ML estimates (not simulated directly):

ML-r²SCANh run on monoclinic SrZnB2Se5 (space group C2) finished: electronic dielectric constant = 5.33
ML-HSE run on MnBe2P2 (space group P-3m1), Be on Mn's site (remark: further charges may be stable) finished: (0/+) CTL above the VBM = 0.12 eV
ML-r²SCAN run on CoAsTe (space group Pca21) finished: hole mass = 0.43 m_0
an ML model of a dielectric-dependent hybrid+SOC run on Ba0.5Sr0.5ZrO3–Ba0.5Sr0.5Zr0.75Sn0.25O3 heterointerface on SrZrO3(001) (remark: this method failed a lab check) finished: valence band offset Ev(Ba0.5Sr0.5ZrO3) − Ev(Ba0.5Sr0.5Zr0.75Sn0.25O3) = 0.07 eV
ML-r²SCAN run on crystalline AlHf/HfO2, interfacial oxygen 4.5 nm⁻² (remark: a learned potential made the glass) finished: ideal work of separation with unrelaxed surfaces = 3.15 J/m^2
ML-r²SCAN run on amorphous SiO2/HfO2 with an oxide layer of Pa (remark: a learned potential made the glass; this method failed a lab check; the HfO2 is largely crystalline) finished: ΔVT = -0.213 V
ML-r²SCAN+rVV10 run on MgGe2B2O8 (space group P-1) finished: average electron effective mass = 0.50 m_0
ML-r²SCAN run on Ta3As2PO15 (space group I4/mmm) finished: low-frequency dielectric constant = 17.4